Estimated by a model fitted to DFT

formula & space group & case & method & result \\
\hline
silicon & - & tellurium replacing a silicon atom paired with interstitial copper & surrogate HSE06 & binding energy (positive if they attract) (between neutral defects) 0.61 eV \\
quartz-type GeO2 & - & nearest-neighbour configuration of substitutional Cu on the Ge site and the V_O defect & ML-HSE06 & pair binding energy at total charge +2 1.74 eV \\
HfO2 & Pca21 & nearest-neighbour pair of a single Li atom replacing Hf and one C atom in place of a host O atom & surrogate HSE06 & binding energy of the complex formed via C_O(+6) + Li_Hf(-3) → C_O–Li_Hf(+3) 4.96 eV \\
cubic BN & - & Zn_B-V_N pair & estimated HSE06 & neutral binding energy 6.82 eV \\
β-Ga2O3 & - & Mo_Ga-Mn_i pair & ML-HSE06 & binding energy of the complex formed via Mo_Ga(+2) + Mn_i(+2) → Mo_Ga–Mn_i(+4) -1.26 eV \\
α-Al2O3 & - & nearest-neighbor pair of Y at an Al site and S at an O site & surrogate HSE06 & binding energy (positive if they attract) (S_O(+2) + Y_Al(0) → S_O–Y_Al(+2)) 0.79 eV \\
litharge-type SnO & - & Ge on Sn's site next to interstitial Mn & ML-HSE06 & binding energy (positive if they attract) (Ge_Sn(0) + Mn_i(+2) → Ge_Sn–Mn_i(+2)) 0.25 eV \\
wurtzite ZnO & - & nearest-neighbor pair of a Cd atom occupying a Zn site and C substituting for O & estimated HSE06 & binding energy in the neutral charge state 0.23 eV \\
cubic Y2O3 & Ia-3 & vacancy of O next to interstitial Cu & ML-estimated HSE06 & equilibrium binding energy at the conduction band's bottom 0.82 eV \\
zinc-blende InP & - & Nb-on-In substitution next to Zn at a site normally held by In & surrogate HSE06 & energy gain upon Nb_In(0) + Zn_In(-1) → Nb_In–Zn_In(-1) 0.03 eV \\
bixbyite In2O3 & - & Li_i defect adjacent to Si occupying one In site & ML-HSE06 & neutral complex dissociation energy 0.1 eV \\
zinc-blende BAs & - & F on As's site next to P on B's site & ML-HSE06 & defect-pair binding energy for F_As(0) + P_B(+2) → F_As–P_B(+2) 1.57 eV \\
monoclinic ZrO2 & P21/c & substitutional Sb on the Zr site with the Ge_Zr substitutional defect as its nearest neighbour & ML-HSE06 & binding energy (positive if they attract) (Fermi level at the conduction band's bottom) -0.12 eV \\
zinc-blende CdTe & - & nearest-neighbour pair of Y on the Cd sublattice and interstitial H & ML-estimated HSE06 & pair binding energy at total charge 0 0.66 eV \\
3C-GaP & - & Sb substituting for Ga as a nearest neighbour of Al at a site normally held by Ga & ML-estimated HSE06 & binding energy (positive if they attract) (Al_Ga(0) + Sb_Ga(+2) → Al_Ga–Sb_Ga(+2)) 0.01 eV \\
zinc-blende AlAs & F-43m & Hf replacing an Al atom beside Ba at an Al site & ML-predicted HSE06 & charge-neutral pair binding energy 1.66 eV \\